# Machine-learning estimates for materials that may not exist

Within ML-r²SCAN, Pu₄Mn₈Cr₃Ni₃Te₂ [#17] is found to have an interband ε2 (3 eV) of 15.2.
Within ML-r2SCAN+rVV10 with HSE06 band edges, the cubic indium phosphide (110)/rhombohedral RbLaO₂(101̄4) heterojunction is found to have a conduction offset (film less substrate) of -2.40 eV.
Sb₂P₃Te₉ [#14] was studied in ML-r2SCAN+rVV10, where its magnetic moment equals 0.000 μB/atom.
Within ML-r²SCAN, WFe₄C₂ [#72] is found to have a size of the spin polarisation at Fermi level of 20.8 %.
hexagonal K₃Sb was studied in ML-r2SCAN+rVV10 shifted to the HSE06 gap, where its refractive index at long wavelengths equals 2.51.
Within ML-r²SCAN, ThSc3Ni2Hg6 [P63mc] is found to have a universal anisotropy index of 0.30.
Within ML-r²SCAN, Cs₂MnFe(CP)₆ [#225] is found to have a Debye temperature of 382 K.
Th₄Ti₈CoSb₄P₂ [#160] was studied in ML-r²SCAN, where its reflectance (550 nm) equals 48.8 %.